Surrogate-model predictions

The oxygen-arsenic pair (O_C–As_C) in 4H-carborundum was studied in ML-predicted HSE (remark: shallow levels aren't counted), where its transition level above valence band (+3/+1) equals 1.31 eV.
Within ML-HSE, the fluorine-yttrium pair (Fᵢ–Y_Hf) in ferroelectric orthorhombic hafnium dioxide (remark: shallow levels aren't counted) is found to have a transition level above valence band (-1/-2) of 1.4 eV.